According to ML-r2SCAN meta-GGA, the neutral Cu vacancy in Ru$_5$CuSn$_3$ [P6$_3$/mcm] (at the Cu-rich extreme) has a formation energy E$_f$ of 0.41 eV.

At the ML-r2SCAN meta-GGA level, ZrHf$_2$Co [Cmcm] shows a bulk modulus K of 114 GPa.

At the ML-r2SCAN+rVV10 level, C$_2$H$_9$N$_5$Se$_7$ [P-1] shows a CBM effective mass of 1.25 mₑ.

At the ML model of a dielectric-dependent hybrid with spin–orbit coupling level, SrTiO$_3$/Sr$_x$Ca$_{1-x}$HfO$_3$ (x = 0.5), strained to BaTiO$_3$ (001) (remark: this method failed a lab check) shows a valence-band edge of SrTiO$_3$ above that of Sr$_{0.5}$Ca$_{0.5}$HfO$_3$ of 0.84 eV.

According to ML-r2SCAN meta-GGA, a-HfO$_2$ with a Sr$_3$La overlayer (remark: a learned potential made the glass) has a rigid work of separation of 2.80 J m⁻².

According to ML-r2SCAN+rVV10, a-In$_2$O$_3$-SnO$_2$-Al$_2$O$_3$ (19.8 mol% SnO$_2$ and 9.9 mol% Al$_2$O$_3$, balance In$_2$O$_3$) (remark: a learned potential made the glass) has a volumetric mass density of 6.54 g/cc.

At the ML-r2SCAN with HSE06 band edges level, the interface between HfRh$_3$ and AlSb(001) (remark: this method failed a lab check) shows an n-type Schottky barrier of 1.04 eV.

According to ML-HSE06 hybrid DFT, SeSF8 [P-43m] has a predicted energy band gap of 5.87 eV.

According to ML-r2SCAN meta-GGA, MoBe$_{31}$C$_{16}$ (211) [I-43m] has a workfunction of 3.78 eV.

According to ML-r2SCAN meta-GGA, CuMnSbS$_4$ (211) [Imma] has a workfunction of 5.32 eV.

According to an ML model of a learned potential, amorphous Si49W47Ti4 oxide has a volumetric mass density of 3.52 g/cc.

According to ML-r2SCAN meta-GGA, a solid solution of thallium in iridium at a temperature of 650 K has a Gibbs free energy of grain boundary segregation of -1.13 eV.

At the ML-r2SCAN+rVV10 level, amorphous Se44Zn39Ge17 oxide (remark: a learned potential made the glass) shows a tensile modulus of 51.3 GPa.

At the ML-r2SCAN meta-GGA level, RbZnNpS$_3$ [Cmcm] shows a bulk modulus K of 30.0 GPa.

At the ML model of a dielectric-dependent hybrid with spin–orbit coupling level, KTaO$_3$/NaSbO$_3$, strained to LSAT (001) (remark: this method failed a lab check) shows a valence-band edge of KTaO$_3$ above that of NaSbO$_3$ of 0.65 eV.

At the ML-r2SCAN meta-GGA level, TiTa$_6$Nb [Amm2] shows a predicted energy band gap of 0.00 eV.

At the ML-r2SCAN+U level, Na and Am on each other's sites in Am2NaO4 [I4/mmm] (charge: 0) shows a site-exchange energy for two neighboring atoms of 1.10 eV.

At the ML-r2SCAN+U level, Mn$_3$Cr$_2$Ga$_3$CoO$_{12}$ [Imma] (temp. 300 K) shows a κ$_{lat}$ without phonon-isotope scattering of 19.6 W m-1 K-1.

At the ML-r2SCAN+rVV10 level, the Ir(110)/single-layer InSe junction shows an unrelaxed W$_{sep}$ of 2.06 J m⁻².

According to ML-r2SCAN meta-GGA, MnU$_2$N$_3$ [Immm] has a modulus of rigidity of 105 GPa.

At the ML-QSGW level, Sc$_2$Zn$_6$Cd$_4$Se$_{13}$ [P-1] shows a predicted energy band gap of 3.29 eV.

According to ML-r2SCAN, quasi-harmonic to first order, Ba$_3$SrHfZr$_3$O$_{12}$ [P2$_1$2$_1$2$_1$] has a direction-averaged linear expansion coefficient α$_L$(300 K) computed with the r2SCAN functional of 8.2 ×10⁻⁶ K⁻¹.

At the ML-r2SCAN on a learned potential's paths level, V$_{Al}$ migration in Al$_4$GeC$_4$ [P6$_3$mc] (ion charge: 3, path: the easiest) shows an E$_{mig}$ of 1.35 eV.

At the ML-HSE06 hybrid DFT level, Ba$_3$Lu$_2$Bi$_2$O$_{11}$ (0001) [R-3m] (from the bulk band edges) shows an ionization potential (IP) of 5.62 eV.

At the ML model of a dielectric-dependent hybrid with spin–orbit coupling level, β-Al1.25Ga0.75O3/β-Al0.75Ga1.25O3 on β-Al1.5Ga0.5O3(−201) (remark: this method failed a lab check) shows a valence-band edge of β-Al$_{1.25}$Ga$_{0.75}$O$_3$ above that of β-Al$_{0.75}$Ga$_{1.25}$O$_3$ of -0.18 eV.

According to ML-r2SCAN meta-GGA, Zr$_6$ZnSb$_2$ [P-62m] has a modulus of rigidity of 65 GPa.

At the ML-r2SCAN meta-GGA level, NiCN$_2$ [Cmcm] shows an effective mass of holes of 0.81 mₑ.

According to ML-HSE06 hybrid DFT, Sr$_6$Bi$_2$CoP (010) [P2$_1$/c] (from the bulk band edges) has an ionization potential (IP) of 2.68 eV.

At the ML-r2SCAN+rVV10 with HSE06 band edges level, Im-3m V(100) on Immm Li2PdO2(011) (remark: this method failed a lab check) shows an n-type Schottky barrier of 1.06 eV.

At the ML-r2SCAN meta-GGA level, YPdGe (110) [Imm2] shows a specific surface energy of 1.36 J m⁻².

At the ML-r2SCAN meta-GGA level, YMg$_4$Pt$_2$ [P4$_2$/mnm] shows a predicted energy band gap of 0.00 eV.

According to ML-r2SCAN meta-GGA, LaCuAl$_2$ [Cmcm] has a bulk modulus K of 77 GPa.